Surrogate-model predictions

P4/mmm NbIr(110) on P6/mmm HfB2(0001) was studied in ML-estimated r2SCAN+rVV10, where its interfacial work of separation equals 5.7 J/m².

Zn(0001) on top of MgTiO₃(0001) (ilmenite structure) was studied in ML-estimated r2SCAN+rVV10 (remark: this method failed a lab check: a work of adhesion's change between two substrates), where its interfacial work of separation equals 0.7 J/m².